Machine-learning estimates, not calculations

Compound & Method & Work of separation [J/m²] \\
\hline
Nb3Se4 (10-10) (P6_3/m) deposited on Cr2AlC (0001) (P6_3/mmc) & estimated r2SCAN+rVV10 & 2.12 \\